| Crystal | Symmetry | System | Method | Remark | Result |
|---|---|---|---|---|---|
| AlGaP (81.25% Al)–Al0.75Ga0.25As0.875P0.125 heterointerface, coherently strained to (110)-oriented In0.3375Al0.6625As | - | - | ML-HSE06 with spin–orbit coupling | this method failed a lab check | valence band step from Al0.75Ga0.25As0.875P0.125 to Al0.8125Ga0.1875P -0.30 eV |
| trigonal Y7Ni3Ge19 | P-3m1 | - | ML-r2SCAN | - | average linear thermal expansion coefficient at 300 K 13.4 10⁻⁶/K |
| monoclinic Ca2Ir2In3Ge | Cm | - | ML-r2SCAN | - | plasma frequency 4.24 eV |
| Fm-3m NaBr(100) on P3221 SiO2(10-10) | - | - | ML-r2SCAN+rVV10 with HSE06 band edges | - | valence band step from SiO2 to NaBr 1.85 eV |
| amorphous SiO2/HfO2 with an oxide layer of Mo | - | - | ML-r2SCAN | a learned potential made the glass; this method failed a lab check; the HfO2 is largely crystalline | ΔVT -0.245 V |
| Na3V(SO4)3 | P-1 | - | ML-r2SCAN+U | - | electron effective mass 31 mₑ |
| orthorhombic Rh3Ge2 | Pnma | - | ML-r2SCAN | - | plasma frequency 2.74 eV |
| SrTaCu2As3 | C2/m | Cu and Ta on each other's sites, charge: 0 | ML-r2SCAN | - | E_f (close antisite pair) 1.98 eV |
| amorphous Si-La-O-N (cation ratio Si:La = 96:4, N/(N+O) = 0.36) | - | - | an ML model of a learned potential | - | mass density ρm 2.78 g/cc |
| triclinic LiB6C(11-2) | P-1 | - | ML-r2SCAN+rVV10 | - | surface energy σ 2.88 J m-2 |
| Pb(111) bonded to B-terminated TiB2(0001) | - | - | ML-r2SCAN+rVV10 | this method failed a lab check | work of interfacial separation per unit area 2.09 J m-2 |
| V2CoRhGe2 | Pm | - | ML-r2SCAN+rVV10 | - | directionally averaged lattice thermal conductivity κl at 300 K for a monoisotopic composition (Peierls–Boltzmann equation, r2SCAN) 20.2 W/(m·K) |
| double-layer Nb2Te | - | - | ML-r2SCAN+rVV10 | this method failed a lab check | separation work 0.520 J m-2 |
| film of hexagonal Ta2GaC(0001) on cubic Y2O3(110) | - | - | ML-r2SCAN+rVV10 | this method failed a lab check | interface separation energy 1.69 J m-2 |
| cubic Fe | Pm-3n | dilute-limit Nb incorporation | ML-r2SCAN | - | E_sol relative to the pure solute element 0.27 eV |
| monoclinic BiRuO4(40-3) | C2/m | from the bulk band edges | ML-HSE06 | - | ionisation energy 6.69 eV |
| amorphous SiN (atomic ratio Si:N = 58:42, 2.482 g/cm3) | - | - | ML-r2SCAN+rVV10 | a learned potential made the glass | energy of formation ΔEf -0.64 eV/atom |
| VPd2/β-Ga2O3(-201) stack | - | - | ML-r2SCAN | - | specific interfacial energy 1.00 J m-2 |
| Ag4HfSe4 | P43 | - | ML-r2SCAN+rVV10 | without LO-TO splitting | ω_max(Γ) 243 cm^-1 |
| tetragonal ScAlCo2Ge2 | I-42d | - | ML-r2SCAN+rVV10 | - | ΔEf -0.41 eV/atom |
| trigonal CsAlCr2O8 | P-3m1 | - | ML-r2SCAN | - | mh* 2.58 mₑ |
| bilayer AgNH3Br | - | - | ML-r2SCAN+rVV10 | this method failed a lab check | separation work 0.325 J m-2 |
| orthorhombic Mg6Ni(100) | Cmcm | - | ML-r2SCAN | - | surface energy σ 0.85 J m-2 |
| Mg2Pd8Te | Immm | - | ML-r2SCAN | - | rigidity modulus 40.2 GPa |
| Ca2N/1L PtS2 | - | - | ML-r2SCAN+rVV10 | - | work of adhesion W_adh for rigid separation 2.19 J m-2 |
| Nb3Pd on top of Al2O3 | - | - | ML-r2SCAN | a learned potential made the glass; this method failed a lab check | effective work function 4.05 eV |
| orthorhombic CuC6N2H4SCl | Ima2 | - | ML-r2SCAN and r2SCAN+rVV10 | - | ε∞ 4.57 |
| monoclinic Bi2O3 | P21/c | N-for-O substitution (NO) | ML-r2SCAN with HSE06 band edges | further charges may be stable | transition level ε(0/−) measured from the VBM 0.92 eV |
| tetragonal Sr5Ca2Mg4Ta4N6 | P-4m2 | - | ML-r2SCAN | - | ΔEf -0.81 eV/atom |
| monolayer ZrS3 on TiSe2 | - | - | ML-r2SCAN+rVV10 | - | work of adhesion W_adh for rigid separation 0.28 J m-2 |
| triclinic NiAl2O5(1-10) | P-1 | - | ML-PBEsol | - | ionisation energy 6.89 eV |
| monoclinic Re4S8BrCl7 | C2/m | - | ML-HSE06 | - | estimated band gap 2.67 eV |